Machine-learning estimates, not calculations

- zinc telluride (ZnTe) in F-43m, He_i diffusion, zinc-blende, charge state +2: surrogate r²SCAN migration barrier 0.74 eV
- zinc sulfide (ZnS) in F-43m, diffusion of S-site F via S vacancies, zinc-blende, charge state -1: ML-r²SCAN migration barrier 2.62 eV
- germanium dioxide (GeO2) in P3121, As_i diffusion, α-quartz, charge state +1: ML-HSE06 migration barrier 0.84 eV
- gallium phosphide (GaP) in F-43m, diffusion of P-site O via P vacancies, zinc-blende, charge state 0: ML-estimated r²SCAN migration barrier 2.7 eV
- YAG (Y3Al5O12) in Ia-3d, W_i diffusion, garnet, charge state +6: estimated HSE06 migration barrier 2.1 eV
- carbon (C) in Fd-3m, Zr_i diffusion, diamond-cubic, charge state +2: ML-predicted r²SCAN migration barrier 2.65 eV
- silicon (Si) in Fd-3m, Ni_i diffusion, diamond-cubic, charge state +1: ML-predicted HSE06 migration barrier 0.21 eV
- yttrium oxyfluoride (YOF) in R-3m, Ta_i diffusion, rhombohedral, charge state +1: ML-r²SCAN migration barrier 1.76 eV
- HfSiO4 in I41/amd, Ge migration by the interstitial mechanism, zircon-type, charge -2: ML-r²SCAN migration barrier 0.84 eV
- SrTiO3 in I4/mcm, N migration by the interstitial mechanism, tetragonal, charge +5: ML-predicted r²SCAN migration barrier 1.74 eV
- CaF2 in Fm-3m, As migration by the interstitial mechanism, fluorite-type, charge +1: ML-estimated r²SCAN migration barrier 1.13 eV
- alumina (Al2O3) in C2/m, diffusion of Al-site Ta via Al vacancies, θ-phase, charge state -3: surrogate r²SCAN migration barrier 2.78 eV
- SiC in F-43m, S migration by the vacancy mechanism, 3C, on C's site, paired with a vacancy of C, charge +2: ML-estimated HSE06 migration barrier 5.29 eV
- InGaAs2 in P-4m2, Au migration by the interstitial mechanism, ordered zinc-blende, charge -1: estimated r²SCAN migration barrier 0.53 eV
- cadmium telluride (CdTe) in F-43m, diffusion of Cd-site La via Cd vacancies, zinc-blende, charge state -1: ML-predicted HSE06 migration barrier 1.48 eV
- TiN in Fm-3m, Br migration by the vacancy mechanism, rock-salt, on Ti's site, paired with a vacancy of Ti: ML-predicted r²SCAN migration barrier 3.46 eV
- hafnium oxide (HfO2) in P21/c, Mn_i diffusion, monoclinic, charge state +4: ML-estimated HSE06 migration barrier 2.61 eV
- MgO in Fm-3m, Mn migration by the interstitial mechanism, rock-salt, charge 0: ML-predicted r²SCAN migration barrier 0.25 eV
- indium phosphide (InP) in F-43m, C_i diffusion, zinc-blende, charge state -2: ML-predicted r²SCAN migration barrier 1.23 eV
- aluminum nitride (AlN) in P63mc, Mo_i diffusion, wurtzite, charge state 0: ML-estimated HSE06 migration barrier 2.24 eV
- zirconium silicate (ZrSiO4) in I41/amd, diffusion of O-site I via O vacancies, zircon-type, charge state +1: estimated r²SCAN migration barrier 3.98 eV
- zirconia (ZrO2) in P42/nmc, Mg_i diffusion, tetragonal, charge state +2: estimated r²SCAN migration barrier 2.08 eV
- titanium (Ti) in P63/mmc, diffusion of Ti-site Sb via Ti vacancies, hcp: ML-predicted r²SCAN migration barrier 0.79 eV
- zinc selenide (ZnSe) in F-43m, In_i diffusion, zinc-blende, charge state +3: ML-estimated r²SCAN migration barrier 1.25 eV
- yttrium oxide (Y2O3) in Ia-3, Ti_i diffusion, bixbyite, charge state +1: ML-HSE06 migration barrier 1.67 eV
- silica (SiO2) in P3221, Hf_i diffusion, α-quartz, charge state 0: ML-predicted HSE06 migration barrier 1.4 eV
- TiO2 in I41/amd, vanadium migration by the interstitial mechanism, anatase, charge +3: estimated r²SCAN migration barrier 1.15 eV
- molybdenum disulfide (MoS2) in P63/mmc, P_i diffusion, bulk 2H, charge state -1: ML-r²SCAN migration barrier 1.05 eV
- tin monoxide (SnO) in P4/nmm, Cr_i diffusion, tetragonal, charge state +2: estimated HSE06 migration barrier 0.76 eV
- zirconium nitride (ZrN) in Fm-3m, diffusion of N-site Mn via N vacancies, rock-salt: ML-predicted r²SCAN migration barrier 3.8 eV
- BAs in F-43m, Ni migration by the interstitial mechanism, zinc-blende, charge +1: estimated r²SCAN migration barrier 1.1 eV
- molybdenum (Mo) in Im-3m, diffusion of Mo-site Nb via Mo vacancies, bcc: ML-predicted r²SCAN migration barrier 1.49 eV